Estimates for ideal, clean interfaces

[surrogate r2SCAN+rVV10] Zn2SnO4(010) (Imma) [spinel (110)]/ZrCoBi(110) (F-43m) stack: separation work = 3.17 J/m^2
[surrogate r2SCAN+rVV10] TiN(001)/rutile-structured SiO2(100) (remark: this method failed a lab check: a work of adhesion's change between two substrates): ideal work of separation (W_sep) = 0.58 J/m^2
[surrogate r2SCAN+rVV10] Al(111) (Fm-3m)/Sr3GeO(010) (Pnma) stack (remark: this method failed a lab check: work of separation): separation work = 1.2 J/m^2
[surrogate r2SCAN+rVV10] CaZrO3(001) (Pnma)/BaTiO3(100) (P4mm) stack: separation work = 1.6 J/m^2
[surrogate r2SCAN+rVV10] Ti2InN(0001) (P63/mmc)/BiOBr(001) (P4/nmm) stack (remark: this method failed a lab check: work of separation): separation work = 1.63 J/m^2
[surrogate r2SCAN+rVV10] BaCu2Se2(001) (Pnma)/GaSb(110) (F-43m) stack: separation work = 0.65 J/m^2
[surrogate r2SCAN+rVV10] Fm-3m Pt(110) on Fd-3m PrPt2(110): separation work = 4.35 J/m^2
[surrogate r2SCAN+rVV10] ThN(100) (Fm-3m)/Nb3Sn(110) (Pm-3n) stack: separation work = 2.85 J/m^2
[surrogate r2SCAN+rVV10] Tl(0001)/CaO(110) (remark: this method failed a lab check: a work of adhesion's change between two substrates): ideal work of separation (W_sep) = 0.9 J/m^2
[surrogate r2SCAN+rVV10] CuZn(110)/Sr-terminated SrZrO3(010) (remark: this method failed a lab check: a work of adhesion's change between two substrates): ideal work of separation (W_sep) = 0.98 J/m^2
[surrogate r2SCAN+rVV10] Pnma MoGe2(001) on P63/m Nb3Te4(10-10): separation work = 1.64 J/m^2
[surrogate r2SCAN+rVV10] Fm-3m Ca(111) on I4/mcm Zr2Ni(110): separation work = 1.99 J/m^2
[surrogate r2SCAN+rVV10] Pb(111) (Fm-3m)/W2C(101) (Pbcn) stack: separation work = 2.62 J/m^2
[surrogate r2SCAN+rVV10] HfTe2(0001) (P-3m1)/RbLuSe2(0001) (R-3m) stack (remark: this method failed a lab check: work of separation): separation work = 0.4 J/m^2
[surrogate r2SCAN+rVV10] Au(001)/NaTaO3(001) (remark: this method failed a lab check: a work of adhesion's change between two substrates): ideal work of separation (W_sep) = 0.67 J/m^2
[surrogate r2SCAN+rVV10] Pm-3n Mo3Si(110) on R-3m KDyS2(10-14) (remark: this method failed a lab check: work of separation): separation work = 1.75 J/m^2
[surrogate r2SCAN+rVV10] MgB2(10-10) (P6/mmm)/Sc2C(01-11) (P-3m1) stack: separation work = 6.1 J/m^2
[surrogate r2SCAN+rVV10] PdCoO2(0001) (R-3m)/Ag2BaSnSe4(001) (I222) stack (remark: this method failed a lab check: work of separation): separation work = 2.36 J/m^2
[surrogate r2SCAN+rVV10] Ca(111)/GaPO4(01−12) (remark: this method failed a lab check: a work of adhesion's change between two substrates): ideal work of separation (W_sep) = 2.49 J/m^2
[surrogate r2SCAN+rVV10] HfZrO4(001) (P21) [ferroelectric hafnia (100)]/ZrO2(110) (Fm-3m) stack: separation work = 1.98 J/m^2
[surrogate r2SCAN+rVV10] Al2O3(100) (C2/m)/LaCuOS(001) (P4/nmm) stack: separation work = 0.77 J/m^2
[surrogate r2SCAN+rVV10] CsHgF3(110) (Pm-3m)/ZnS(110) (F-43m) stack: separation work = 0.98 J/m^2
[surrogate r2SCAN+rVV10] Mg3Sb2(10-11) (P-3m1)/BP(110) (F-43m) stack: separation work = 0.68 J/m^2
[surrogate r2SCAN+rVV10] TiSe2(0001) (P-3m1)/PdCoO2(01-12) (R-3m) stack: separation work = 0.73 J/m^2
[surrogate r2SCAN+rVV10] WB2(0001) (P63/mmc)/GaAs(111)B (F-43m) stack (remark: this method failed a lab check: work of separation): separation work = 3.51 J/m^2
[surrogate r2SCAN+rVV10] Cmcm ZrSi(010) on Cmcm TiSi2(010): separation work = 2.97 J/m^2
[surrogate r2SCAN+rVV10] P63/mmc Co(0001) on R-3c Ni3C(10-14): separation work = 4.3 J/m^2
[surrogate r2SCAN+rVV10] Pt6Si5(001) (P21/m)/Ca(111) (Fm-3m) stack: separation work = 2.9 J/m^2
[surrogate r2SCAN+rVV10] RuAl(100) (Pm-3m)/Sr2Sn(001) (Pnma) stack (remark: this method failed a lab check: work of separation): separation work = 2.54 J/m^2
[surrogate r2SCAN+rVV10] Fm-3m KBr(110) on F-43m ScPdSb(110): separation work = 0.89 J/m^2
[surrogate r2SCAN+rVV10] AcH2(110) (Fm-3m)/TiSi2(010) (Cmcm) stack: separation work = 1.67 J/m^2
[surrogate r2SCAN+rVV10] AgMg(110)/RhSi(001) (remark: this method has passed no lab check, and failed one on pairs that react): ideal work of separation (W_sep) = 2.4 J/m^2